Wherever a method is named below, the value is a machine-learned estimate of what it would give, not a calculation or measurement. Some random noise has been added.

Property: best-site segregation energy (interface minus semiconductor interior); system: an interface between Nb5Si3 (relaxed from COD 1528784) and SiGe(001) containing one W atom in an interstitial position (remark: an idealized interface); ML-predicted r²SCAN value: -3.19 eV.
For the binding energy (positive if they attract) (between neutral defects) of the hafnium–molybdenum complex ($\mathrm{Hf_{Ge}}$–$\mathrm{Mo_{Ge}}$) in germanium (Ge), ML-predicted HSE yields about 1.0 eV.
If you need the binding energy of the complex (neutral defects, positive if bound) for a defect pair of a C interstitial defect and a vanadium interstitial defect in A-lanthanum(III) oxide, ML-predicted HSE gives about 4.2 eV.
Estimated association energy (energy cost of separating the pair) for neutral pair from neutral constituents for F_As–Na_i in cubic GaAs (ML-predicted HSE): 1.19 eV.
At the ML-predicted r²SCAN level, the interface segregation energy (referenced to the dopant inside the semiconductor, negative if the best interface site attracts it) for interstitial W at an interface site in the VPt3/SiGe(001) stack (remark: an idealized interface) is about -2.9 eV.
With ML-predicted HSE, the binding energy (positive if they attract) (between neutral defects) for Na on Zn's site next to P on O's site in wurtzite ZnO (P63mc) is 0.16 eV.
Applied to a complex of one vacancy and one As and one C on adjoining lattice sites in diamond cubic Si (Fd-3m), ML-predicted HSE gives the total neutral-cluster binding energy as 2.2 eV.
The short answer is that the ML-predicted r²SCAN interfacial segregation energy (energy at the preferred interface site, taking the semiconductor interior as zero) for interstitial Al at the buried interface of Hf3Si2-covered Ge(111) (remark: an idealized interface) is -3.0 eV.
We report the ML-predicted HSE binding energy (positive if they attract) (between neutral defects) for a Br atom occupying a Ge lattice site paired with a F interstitial defect (Br_Ge–Fᵢ) in zinc blende SiGe (an ordered alloy) as about 2.4 eV.
Property: relaxed separation work; system: the interface between Al(111) and SnO2(110) (rutile structure) containing N at an areal density of 4.7 nm^-2 (remark: not checked against measurements); ML-predicted r²SCAN value: about 1.8 J/m^2.
